Estimates for ideal, clean interfaces

We ran ML-r2SCAN+rVV10 on a film of Os(0001) on Sr-terminated SrHfO3(010) (remark: this method failed a lab check: a work of adhesion's change between two substrates) and found that its work of separation is 0.93 J/m². When Fm-3m LaBi(100) on F-43m GaN(110) is calculated with ML-r2SCAN+rVV10 (remark: this method failed a lab check: work of separation), the work of separation is 1.73 J/m². When Sc5Si3(10-10) [P63/mcm]/InSb(110) [F-43m] is calculated with ML-r2SCAN+rVV10 (remark: this method failed a lab check: work of separation), the work of separation is 1.68 J/m². When Im-3m Na(111) on Fd-3m LaNi2(111) is calculated with ML-r2SCAN+rVV10, the work of separation is 0.91 J/m².